Estimated by a model fitted to DFT

| crystal | method | remark | work of separation W<sub>sep</sub> [J m-2] |
|---|---|---|---|
| C40 NbGe<sub>2</sub> (10-11) grown on trigonal Sb<sub>2</sub>Te (0001) | estimated r²SCAN+rVV10 | - | 1.1 |
| Pmmn RuB2(110) on P63/mmc PtSn(10-11) | estimated r²SCAN+rVV10 | - | 2.7 |
| Rh (001) on top of TaN-ended ε-Fe2N-structured Ta<sub>2</sub>N (11−21) | estimated r²SCAN+rVV10 | this method has passed no lab check, and failed one on pairs that react | 5.7 |
| WC-type MoP (10-10) grown on cubic PtSn<sub>2</sub> (110) | estimated r²SCAN+rVV10 | - | 1.4 |
| orthorhombic Ir<sub>3</sub>Si<sub>4</sub> (100) grown on orthorhombic CoGe<sub>2</sub> (201) | estimated r²SCAN+rVV10 | - | 2.7 |
| Cmcm FeAl6(001) on R-3m Ca2AsI(0001) | estimated r²SCAN+rVV10 | this method failed a lab check: work of separation | 0.3 |
| orthorhombic NiGe (001) grown on fcc Al (100) | estimated r²SCAN+rVV10 | - | 2.3 |
| hexagonal SrAgP (10-12) grown on rhombohedral LaCuO<sub>2</sub> (11-20) | estimated r²SCAN+rVV10 | - | 1 |
| bcc V (100) grown on thortveitite-type In<sub>2</sub>Si<sub>2</sub>O<sub>7</sub> (110) | estimated r²SCAN+rVV10 | this method failed a lab check: work of separation | 2.9 |
| P42/mnm IrO2(101) on Pnma MgB4(001) | estimated r²SCAN+rVV10 | this method failed a lab check: work of separation | 4.2 |
| α-Ti<sub>3</sub>SiC<sub>2</sub> (10-12) grown on perovskite Ti<sub>3</sub>AlC (100) | estimated r²SCAN+rVV10 | - | 3.8 |
| α2-Ti<sub>3</sub>Al (0001) grown on fcc Al (110) | estimated r²SCAN+rVV10 | - | 3.1 |
| Pm-3m SrMnO3(111) on R-3m GaGeTe(0001) | estimated r²SCAN+rVV10 | - | 0.5 |
| cubic TiRu (100) grown on α-BaCu<sub>2</sub>S<sub>2</sub> (001) | estimated r²SCAN+rVV10 | this method failed a lab check: work of separation | 3.2 |
| rhombohedral Ni<sub>3</sub>S<sub>2</sub> (01-12) grown on pyrite-type CuS<sub>2</sub> (100) | estimated r²SCAN+rVV10 | - | 1.8 |
| α-Ti<sub>3</sub>AlC<sub>2</sub> (0001) grown on TaN (10-10) [P-6m2] | estimated r²SCAN+rVV10 | - | 4.4 |
| hexagonal Co (10-11) grown on rhombohedral RbLaSe<sub>2</sub> (10-14) | estimated r²SCAN+rVV10 | this method failed a lab check: work of separation | 1.3 |
| hexagonal Ti<sub>2</sub>InN (0001) grown on cubic Li<sub>2</sub>S (110) | estimated r²SCAN+rVV10 | this method failed a lab check: work of separation | 1.6 |
| P42/mnm Ti2N(110) on P6/mmm YbSi2(11-20) | estimated r²SCAN+rVV10 | - | 3.3 |
| tetragonal MgH<sub>2</sub> (100) grown on tetragonal RbN<sub>3</sub> (112) | estimated r²SCAN+rVV10 | - | 0.4 |
| skutterudite IrAs<sub>3</sub> (100) grown on tetragonal InGaAs<sub>2</sub> (001) [zincblende (100)] | estimated r²SCAN+rVV10 | - | 1.2 |
| fcc Ni (100) grown on CsCl-type NdZn (110) | estimated r²SCAN+rVV10 | - | 3.4 |
| fcc Ag (110) grown on rhombohedral RbHoS<sub>2</sub> (10-14) | estimated r²SCAN+rVV10 | this method failed a lab check: work of separation | 1 |
| α2-Ti<sub>3</sub>Al (0001) grown on hexagonal Be (0001) | estimated r²SCAN+rVV10 | - | 3.8 |